# Output of a DFT surrogate for materials that may not exist (not first-principles results)

Task: estimate the ML-r2SCAN+rVV10 with HSE06 band edges result for tantalum on the tungsten site in WS2 (R3m) (remark: further charges may be stable).
Answer: acceptor ionization energy (0/1−) 0.07 eV

Q: What does ML-HSE06 give for ordered K3Mg0.5Zn0.5Ni2F9 (P-3m1)?
A: The high-frequency dielectric constant is 2.17.

Q: What does ML-HSE06+SOC give for the interface of In0.125Al0.1875Ga0.6875As0.5625P0.4375 with Ga0.5Al0.5As (substrate: GaAs(001)) (remark: this method failed a lab check)?
A: The Ec(second layer) - Ec(first layer) is 0.10 eV.

Q: What does ML-r2SCAN give for Pd solute in hcp Co at 750 K?
A: The grain-boundary segregation free energy ΔG_seg is -0.26 eV.

Task: estimate the ML-r2SCAN result for Na4Bi3 (Cmcm).
Answer: ωp 3.08 eV

Task: estimate the ML-r2SCAN, without spin-orbit coupling, over all directions result for Zn3GaN3 (Pnma).
Answer: average electron effective mass 0.133 m0

Q: What does ML-r2SCAN+rVV10 give for C9H21P (P-1)?
A: The bulk modulus is 9.6 GPa.

Task: estimate the ML-r2SCAN+rVV10 result for ordered Mg0.5Cd0.25Zn0.25Se (I-42m).
Answer: isotopically pure average lattice thermal conductivity at 300 K (r2SCAN, BTE) 7.8 W m-1 K-1

Q: What does ML-r2SCAN give for Ca3Cu2Ge4 (R-3m)?
A: The modulus of rigidity is 38.4 GPa.

Q: What does ML-r2SCAN+rVV10 with HSE06 band edges give for hexagonal YCuO2(11-22) contacted by hexagonal NbSi2(10-10), fit 2 (remark: this method failed a lab check)?
A: The n-type Schottky barrier is 1.57 eV.

Q: What does ML-HSE06+SOC give for the interface of Ga0.625In0.375P with InSb (substrate: GaAs(001)) (remark: this method failed a lab check)?
A: The Ec(second layer) - Ec(first layer) is -0.54 eV.

Task: estimate the ML-r2SCAN result for Y2Sc2O4(OH)2Se (Amm2) (remark: without LO-TO splitting).
Answer: highest-frequency Γ mode without LO–TO splitting 2995 cm⁻¹

Task: estimate the ML-r2SCAN on a learned potential's paths result for B migration by the vacancy mechanism in MgB2 (P6/mmm) (path: the easiest).
Answer: migration barrier 2.06 eV

Task: estimate the ML-HSE06 result for K9Tl2Mo7Cl33 (Pmc2_1).
Answer: high-frequency dielectric constant 3.17

Q: What does ML-r2SCAN+rVV10 with HSE06 band edges give for I-4 ZnAl2Se4(100) on P63/mmc YSF(0001)?
A: The Ev(film) - Ev(substrate) is 0.08 eV.

Q: What does ML-r2SCAN give for SrZrSeO6 (P-31c)?
A: The εs is 12.6.

Task: estimate the ML-r2SCAN+rVV10 with HSE06 band edges result for monolayer HfS2 on VN(100) (remark: this method failed a lab check).
Answer: n-type Schottky barrier 0.26 eV

Task: estimate the ML-r2SCAN result for a (01-12) slab of Al2Rh17 (R-3m).
Answer: vacuum work function 4.86 eV

Q: What does ML-r2SCAN give for a crystalline WYN2/a-Al2O3 gate stack (remark: a learned potential made the glass)?
A: The unrelaxed work of adhesion is 1.85 J m⁻².

Q: What does ML-r2SCAN+rVV10 give for KCu2Hg2S2I3 (P-1) (remark: without LO-TO splitting)?
A: The highest-frequency Γ mode without LO–TO splitting is 352 cm⁻¹.

Task: estimate the ML-RPBE result for a (001) slab of Ag7BeGe (Cm).
Answer: RPBE-calculated adsorption energy E_ads for OH -0.24 eV

Task: estimate the ML-PBEsol result for MgAu2Al (P6_3/mmc).
Answer: ρ(300 K) 6.5 μΩ·cm

Task: estimate the ML-r2SCAN+rVV10 result for Hf2Zr3Bi6O19 (P21/c).
Answer: average electron effective mass 0.65 m0

Q: What does ML-r2SCAN give for a (10-13) slab of LaAg2Ga3 (P6/mmm)?
A: The vacuum work function is 3.89 eV.